The following values are all machine-learning estimates of the named functional's results, rather than calculations or measurements. Some random noise has been added.

Turning to the Bi(0001)/fluorite-type ThO2(111) interface after the addition of 2.5e14 atoms/cm² of S (remark: not checked against measurements), the ML-predicted r2SCAN work of separation amounts to 0.2 J/m².
ML-predicted r2SCAN | rhombohedral oxyfluoride-type YOF(0001) coated with Al3Sc(111), with Si at an areal density of 11.5 nm^-2 at the boundary (remark: not checked against measurements) | relaxed work of separation | 0.2 J/m²
Using ML-predicted HSE06, we find that the pair stabilization energy (energy saved by combining two neutral defects into a neutral complex) for a pair of adjacent defects in zircon, ZrSiO4 comprising interstitial Al and Re at a site normally held by Zr is 5.15 eV.
We report the ML-predicted r2SCAN best-site segregation energy for the Te_Si substitutional defect at the interface of Si(001) with an overlayer of LaPd3 (remark: an idealized interface) as about -1.7 eV.
Next is the CuAu(101)-on-FeB-type TiSi(210) interface carrying F at an areal density of 4.8 nm^-2 (remark: not checked against measurements), where ML-predicted r2SCAN puts the interfacial work of separation (both surfaces relaxed, impurity retained by the one that binds it more strongly) at 0.8 J/m².
Entry for a pair of adjacent defects in Si (Fd-3m) comprising substitutional Ta and Cr on the Si sublattice: ML-predicted HSE06 complex binding energy (sum of the two neutral formation energies minus that of the neutral pair) = about 2.38 eV.
In the ML-predicted HSE06 description of the 1NN complex of an interstitial Fe atom with a single Cl atom replacing C in 3C-SiC (remark: all defects neutral), the defect-pair binding energy is 2.3 eV.
Within ML-predicted HSE06, the defect-defect binding energy for the Mo monovacancy next to Ga occupying one Mo site in monolayer MoSe2 (remark: all defects neutral) comes to about 1.2 eV.
The ML-predicted r2SCAN value of the separation energy per unit area (after relaxation, impurity kept on the side that minimizes the energy) for Cr(110) on matlockite-type LaOBr(001) with 13.6 atoms/nm² of F trapped beneath the film (remark: not checked against measurements) is 0.02 J/m².
The ML-predicted r2SCAN+rVV10 functional places the relaxed work of separation for Au(111) on zinc blende-type SiC(110) with C at an areal density of 6.4 nm^-2 where the two meet (remark: this method failed its lab check) at about 0.95 J/m2.
The ML-predicted HSE06 number for the defect-defect binding energy of Sb at a site normally held by In and La on the In sublattice side by side in crystalline InGaZnO4, with Ga and Zn ordered in rows (remark: all defects neutral) is 0.5 eV.
Entry for RuAl(110) on B-ended aluminium diboride-type ZrB2(0001) with Ti impurities at 4.2e14 cm⁻² trapped beneath the film (remark: this method has passed no lab check, and failed one on pairs that react): ML-predicted r2SCAN+rVV10 interfacial work of separation = 3.48 J/m2.
For the pair binding energy of the first-neighbour pair formed by Sr substituting for Ge and the vanadium-on-Ge substitution in SiGe (remark: all defects neutral), ML-predicted HSE06 yields about 2.2 eV.
What does ML-predicted HSE06 give for the defect-pair binding energy of one Ni atom adsorbed on the sheet with a single W atom replacing Mo as its nearest neighbour in monolayer MoS2 (remark: all defects neutral)? about 1.64 eV.
